Estimates, from a fitted model

ML-estimated formation enthalpy [eV/at.]
Li<sub>12</sub>U<sub>2</sub>IrO<sub>14</sub> | -2.5
K<sub>4</sub>UO<sub>5</sub> | -2.5
NdU<sub>3</sub>O<sub>3</sub>F<sub>15</sub> | -3.6
U2SiH4S10 | -0.9
UH8S8 | -0.44
LaTh<sub>2</sub>I<sub>3</sub> | -1.2
U<sub>2</sub>H<sub>2</sub>WO<sub>10</sub> | -2.5
ThZr<sub>2</sub> | -0.09
RbPoCl3 | -1.3
PuAl3 | -0.39
Cs2KPuCl6 | -2.4
Pu5Ga3 (P4/ncc) | -0.51
USb<sub>3</sub> | -0.48